- NaPbLuO$_{4}$ [P4$_{1}$22, No. 91], (1 1 0) facet: ML-r2SCAN meta-GGA ionization energy 5.46 eV
- CsLiTh$_{2}$CuAgSe$_{6}$ [Cmcm, No. 63], (1 1 2) facet: ML-r²SCAN+rVV10 ionization energy 4.77 eV
- NbTlHgI$_{3}$F$_{2}$ [Immm, No. 71], (1 0 3) facet: ML-r²SCAN+rVV10 ionization energy 5.60 eV
- Ba$_{7}$SnBr$_{8}$Cl$_{8}$ [P4/nmm, No. 129], (0 0 1) facet: ML-r²SCAN+rVV10 ionization energy 6.55 eV
- CaAlSb$_{3}$Cl$_{2}$O$_{8}$ [P2$_{1}$, No. 4], (0 0 1) facet: ML-r²SCAN+rVV10 ionization energy 6.92 eV
- Sc2ZnTiO6 [P21/c], (111) surface: ML-DFT (PBEsol) ionization energy 6.69 eV
- K$_{3}$IF$_{2}$ [P$\bar{3}$m1, No. 164], (10$\bar{1}$2) facet: ML-r²SCAN+rVV10 ionization energy 4.74 eV
- CrThS$_{3}$ [Pnma, No. 62], (0 0 1) facet: ML-r²SCAN+rVV10 ionization energy 4.76 eV
- Be$_{2}$HgS$_{3}$ [Fdd2, No. 43], (0 1 0) facet: ML-r2SCAN meta-GGA ionization energy 6.39 eV
- Ag$_{3}$SbSe$_{4}$ [Pmn2$_{1}$, No. 31], (0 1 0) facet: ML-r2SCAN meta-GGA ionization energy 5.45 eV
- CsCu$_{7}$In$_{8}$O$_{16}$ [C2/m, No. 12], (0 0 1) facet: ML-r2SCAN meta-GGA ionization energy 3.72 eV
- ZnB4S7 [C2], (10-3) surface: ML-r²SCAN+rVV10 ionization energy 6.08 eV
- Cs$_{2}$SeBr$_{2}$Cl$_{4}$ [I4/m, No. 87], (1 0 1) facet: ML-r2SCAN meta-GGA ionization energy 6.45 eV
- Rb2Zn3Sn2O8 [P21/c], (001) surface: ML-r²SCAN+rVV10 ionization energy 4.82 eV
- HgBeS2 [P-4m2], (001) surface: ML-r2SCAN meta-GGA ionization energy 5.49 eV
- CaV$_{2}$O$_{4}$ [P2$_{1}$/c, No. 14], (0 1 0) facet: ML-r²SCAN+U ionization energy 3.86 eV
- HfIn$_{2}$O$_{8}$ [P2/c, No. 13], (1 1 1) facet: ML-r2SCAN meta-GGA ionization energy 6.16 eV
- Ba$_{2}$PuHfO$_{6}$ [R$\bar{3}$, No. 148], (0001) facet: ML-r2SCAN meta-GGA ionization energy 2.89 eV
- Sr$_{3}$Sc$_{2}$SiS$_{4}$ [Cm, No. 8], (0 1 0) facet: ML-r2SCAN meta-GGA ionization energy 3.23 eV
- Cu$_{3}$TaSe$_{2}$S$_{2}$ [Cmm2, No. 35], (1 1 0) facet: ML-r2SCAN meta-GGA ionization energy 4.73 eV
- ZnAl$_{2}$P$_{2}$S [Pca2$_{1}$, No. 29], (0 1 0) facet: ML-r2SCAN meta-GGA ionization energy 5.83 eV
- Mg$_{2}$BeAl$_{3}$H$_{15}$ [P2$_{1}$/m, No. 11], (1 0 $\bar{1}$) facet: ML-r²SCAN+rVV10 ionization energy 6.82 eV
- cadmium metaniobate [C2/m, No. 12], (1 1 $\bar{1}$) facet: ML-r2SCAN meta-GGA ionization energy 7.64 eV
- Na2LaAcTe4 [P2/m], (301) surface: ML-r²SCAN+rVV10 ionization energy 4.95 eV
- HfSiF8 [Cccm], (023) surface: ML-r²SCAN+rVV10 ionization energy 10.27 eV
- Hf$_{2}$Ti$_{2}$SnC$_{4}$O$_{17}$ [P$\bar{1}$, No. 2], (1 0 1) facet: ML-r²SCAN+rVV10 ionization energy 6.74 eV
- CaGeSeO$_{6}$ [P$\bar{6}$c2, No. 188], (10$\bar{1}$1) facet: ML-r2SCAN meta-GGA ionization energy 7.05 eV
- Sc$_{3}$InPo$_{6}$ [Cmc2$_{1}$, No. 36], (1 1 0) facet: ML-r2SCAN meta-GGA ionization energy 4.95 eV
- K2WO4 [C2/m], (001) surface: ML-r2SCAN meta-GGA ionization energy 6.94 eV
- InIrCl$_{6}$ [C2/c, No. 15], (1 1 1) facet: ML-r²SCAN+rVV10 ionization energy 6.66 eV
- Na2CdS2 [Immm], (101) surface: ML-r2SCAN meta-GGA ionization energy 4.75 eV
- BiAl2Te4(110) surface [I4/m]: ML-r²SCAN+rVV10 ionization energy 5.11 eV